The rubidium self-interstitial (Rbᵢ) in trigonal Rb₃ReO₅ [P-3] (at the chemical potential limit most favorable to the defect) was studied in ML-r2SCAN with HSE06 band edges (remark: further charges may be stable), where its formation energy with the Fermi level at midgap equals 0.00 eV.
Within ML-r2SCAN meta-GGA, the (Rb_Te + Te_Rb) defect complex in tetragonal RbGdTe₄ [P4/nbm] (charge: 0) is found to have a formation energy of a close antisite pair of 2.79 eV.
a rhombohedral Mg₂VIr₃(0001) slab [R-3m] was studied in ML-r2SCAN meta-GGA, where its surface energy per unit area equals 1.95 J/m².
Within ML-HSE06 + spin-orbit coupling, the interface of AlAs with Ga₀.₈₇₅Al₀.₁₂₅As grown on InP(001) (remark: this method failed a lab check) is found to have a valence band offset E_v(AlAs) − E_v(Al₀.₁₂₅Ga₀.₈₇₅As) of -0.51 eV.
Within ML-r2SCAN meta-GGA, the AlN(0001)/Nb₃Pt interface is found to have an interfacial energy σ of 2.30 J/m².
the interface of ZnTe₀.₇₅Se₀.₂₅ with CdSe₀.₅₆₂₅S₀.₄₃₇₅ grown on MgS₀.₃₁₂₅Te₀.₆₈₇₅(001) was studied in ML-HSE06 + spin-orbit coupling (remark: this method failed a lab check), where its conduction band offset E_c(CdS₀.₄₃₇₅Se₀.₅₆₂₅) − E_c(ZnSe₀.₂₅Te₀.₇₅) equals -0.94 eV.
Within ML-r2SCAN+rVV10, SnSe(100) (Pnma) deposited on cubic GaSb(110) (remark: this method failed a lab check) is found to have an interface separation energy of 0.32 J/m².
monoclinic LiAg₂Bi₃S₆ [C2/m] was studied in ML-r2SCAN meta-GGA, where its m_e* equals 0.29 m₀.
trigonal CdBe₂Te₃ [P3m1] was studied in ML-G0W0 with spin-orbit coupling, where its predicted electronic band gap equals 2.46 eV.
Within ML-r2SCAN with HSE06 band edges, Sb on Ba's site in BaSb2B2O7 [R32] (remark: further charges may be stable) is found to have a transition level ε(+1/0) measured from the VBM of 2.51 eV.
an orthorhombic CsTl₃Cl₄(010) slab [Cmmm] was studied in ML-r2SCAN+rVV10, where its ionization energy equals 5.56 eV.
A dilute Rh impurity in hexagonal Ti [P6₃/mmc] was studied in ML-r2SCAN meta-GGA, where its enthalpy of dissolution of the solute from its elemental form equals -0.89 eV.